Properties predicted by machine learning for materials that may not exist (not simulated directly):

We ran ML-DFT-HSE06 on a Li substitutional on Zn (LiZn) in CdZnTe$_{2}$ (#8) (remark: further charges may be stable) and found that its transition level above valence band (0/-1) is 0.04 eV.